| formula | symmetry | functional | formation energy per atom including spin-orbit coupling [eV per atom] |
|---|---|---|---|
| hexagonal La2GdAg3Sn3 | P63mc, hexagonal | ML-r²SCAN | -0.7 |